Rough figures, taken from calculations and perturbed at random.

With approximate hybrid DFT (HSE06), the binding energy (positive if they attract) (between neutral defects) for a defect pair of Zr-site Ca and Zr-site La in monoclinic O2Zr (remark: the host may rearrange around Ca_Zr–La_Zr(0); the host may rearrange around Ca_Zr(0)) is 1.02 eV.
For a defect pair of As-site N and As-site Se in zinc blende AsGa (F-43m) (remark: the host may rearrange around N_As–Se_As(-1)), approximate hybrid DFT (HSE06) gives the binding energy (positive if they attract) (N_As(0) + Se_As(+1) + 2 e⁻ → N_As–Se_As(-1)) as about 0.0 eV.
At the approximate hybrid DFT (HSE06) level, the transition level above valence band (0/-1) for a defect pair of Zr-site La and Hf-site Sr in HfO4Zr (Pc, compositionally ordered alloy) is 0.96 eV.
With the approximate r2SCAN (VASP, unrelaxed, k points: 4) functional, the segregation energy from the bulk for P_Ge at the a-Ti0.33(Si,Ge)0.67/Si0.5Ge0.5 contact (plane 3, site 3, 3 Ge + 1 Si neighbours, sample 3) works out to -0.3 eV.
Q: What is the approximate DFT (r2SCAN) migration barrier (in all three dimensions) for Ti migration by the interstitial mechanism in GeO2 (P3121, α-quartz, charge +2) (remark: At the highest saddle the closed shell isn't the lowest electronic state)? A: about 2.47 eV.
The electron barrier from the first layer into the second for ZnTe/Hg0.25Mg0.75Se on ZnTe(001), according to approximate HSE06 + spin-orbit coupling, is about -0.98 eV.
Entry for monolayer MoTe2 on Y(10-10) (remark: the sheet didn't stay whole; this method failed a lab check: a barrier's change between two contacts, against spectra): approximate r2SCAN+rVV10 with HSE06 band edges electron barrier = about 0.85 eV.
Estimated upper bound on the migration barrier (in all three dimensions) for diffusion of interstitial As in La2O3 (P-3m1, hexagonal, singly negative) (remark: The lowest form's or the saddle's largest moves, in the smaller cell and then in HSE06, add up to over 0.8 Å, so HSE06's value is less sure) (approximate DFT (r2SCAN)): 1.3 eV.
For a defect pair of Si-site P and interstitial H in hafnon (HfO4Si), the binding energy (positive if they attract) (P_Si(+1) + H_i(+1) → P_Si–H_i(+2)) expected from approximate PBE0 is about -0.16 eV.
Approximate hybrid DFT (HSE06) | Ba on Hf's site next to F on O's site in monoclinic HfO2 (P21/c) (remark: the host may rearrange around Ba_Hf–F_O(+1); the host may rearrange around Ba_Hf(0)) | binding energy (positive if they attract) (Ba_Hf(0) + F_O(+1) → Ba_Hf–F_O(+1)) | about 0.7 eV
We consider the GaAs/Ge(001) heterointerface, for which the approximate DFT (r2SCAN) valence band offset (GaAs less Ge) is about -0.73 eV.
The approximate hybrid DFT (HSE06) metastable transition level below conduction band (+1/0) for a defect pair of Ga-site Si and an O interstitial in GaInO4Zn (P2/m, compositionally ordered alloy) is about 0.6 eV.
Here the free energy of segregation to grain boundaries for the Ti(Al) alloy at 800 K is given by approximate DFT (r2SCAN) as about -0.24 eV.
Modelling a defect pair of Al-site Y and a vacancy on the Al sublattice in corundum (Al2O3) (remark: Y_Al–v_Al(+2) can rearrange into a lower defect; the host may rearrange around Y_Al–v_Al(+2); Y_Al–v_Al(+1) can rearrange into a lower defect; the host may rearrange around Y_Al–v_Al(+1); Y_Al–v_Al can rearrange into a lower defect) with approximate hybrid DFT (HSE06), one finds that the transition level below conduction band (+2/+1) is about 7.4 eV.
For the transition level above valence band (+5/+4) for Hf on Zr's site next to N on O's site in monoclinic ZrO2 (P21/c) (remark: Hf_Zr–N_O(+5) may not be converged), the approximate hybrid DFT (HSE06) value is 0.78 eV.
Approximate hybrid DFT (HSE06) binding energy (positive if they attract) (between neutral defects) for a defect pair of La-site Ge and an O interstitial in hexagonal La2O3 (P-3m1): 2.2 eV.
We consider MgS0.875Se0.125/Cd0.0625Mg0.9375S0.5625Se0.4375 on GaAs(001), for which the approximate HSE06 + spin-orbit coupling hole barrier from the first layer into the second is about -0.50 eV.
Method: approximate HSE06 + spin-orbit coupling; property: shift of the electron barrier; structure: the S-for-Si substitution at plane 2, site 2 (4-fold coordinated by Si) in a-Ni0.50Si0.50-on-Si contact sample 4; value: -0.53 eV.
